# Machine-learning estimates for possibly hypothetical materials

ML-r2SCAN+rVV10 run on monolayer GaS on NiSi2(110) finished: ideal work of separation (unrelaxed) = 0.3 J m⁻²
ML-r2SCAN run on orthorhombic Ga2O3(1 0 0) slab [Pbcn] finished: ionization potential (IP) = 6.8 eV
an ML model of a dielectric-dependent hybrid + spin-orbit coupling run on junction between β-Al0.5In0.5GaO3 and β-(Al0.125Ga0.875)2O3, coherently strained to (010)-oriented β-AlGaO3 (remark: this method failed a lab check) finished: ΔEv (β-Al0.5In0.5GaO3 relative to β-Al0.25Ga1.75O3) = 0.3 eV
ML-r2SCAN+D4 run on orthorhombic BaLaCuSe3 [Pnma] finished: lattice contribution to the thermal conductivity at 300 K (directional average, single isotope per element, r2SCAN + BTE) = 1.6 W m⁻¹ K⁻¹
ML-r2SCAN run on monoclinic Ca3La2Sn4(0 1 0) slab [P2_1/c] finished: γ_surf = 0.8 J m⁻²
ML-r2SCAN+rVV10 with HSE06 band edges run on film of cubic LaRh2 (111) on InSe (0001) [P-6m2] (remark: this method failed a lab check) finished: Schottky barrier to the conduction band = 0.4 eV
ML-r2SCAN with HSE06 band edges run on AlGaSb2 (001) with a TiAl3 overlayer (remark: this method failed a lab check) finished: Schottky barrier to the conduction band = 0.4 eV
ML-HSE06 run on trigonal Ra2Sr4N3I3 [P3] finished: estimated bandgap = 2.3 eV